Estimates for ideal, clean interfaces

| Formula | Functional | Remark | Ideal work of separation [J/m^2] |
|---|---|---|---|
| cubic CsBr(110)/tetragonal Tb2O2Te(103) stack | surrogate r²SCAN+rVV10 | - | 0.43 |
| C2/m NbAs2(10-1) on Im-3m K(110) | surrogate r²SCAN+rVV10 | - | 1.26 |
| cubic HoS(100)/hexagonal Zr5Al3C(10-10) stack | surrogate r²SCAN+rVV10 | - | 1.62 |
| hexagonal MnAs(10-10)/orthorhombic FeP2(101) stack | surrogate r²SCAN+rVV10 | this method failed a lab check: work of separation | 1.94 |
| tetragonal Pd4S(100)/orthorhombic Ba3GeO(010) stack | surrogate r²SCAN+rVV10 | this method failed a lab check: work of separation | 1.76 |
| tetragonal NbRu(101)/orthorhombic HfGe2(001) stack | surrogate r²SCAN+rVV10 | - | 3.77 |
| cubic RbMnF3(100)/orthorhombic Pb2OClF(010) stack | surrogate r²SCAN+rVV10 | - | 0.42 |
| orthorhombic Ag2SO4(011)/orthorhombic BaMgF4(010) stack | surrogate r²SCAN+rVV10 | - | 0.71 |
| hexagonal Pr(0001)/cubic Si(111) stack | surrogate r²SCAN+rVV10 | this method failed a lab check: work of separation | 3.23 |
| tetragonal TiAl3(001)/cubic Nb3Au(100) stack | surrogate r²SCAN+rVV10 | - | 4.17 |
| rhombohedral PdCoO2(0001)/tetragonal In(101) stack | surrogate r²SCAN+rVV10 | - | 3.67 |
| Fddd TiGe2(010) on Pnnm InS(010) | surrogate r²SCAN+rVV10 | this method failed a lab check: work of separation | 1.41 |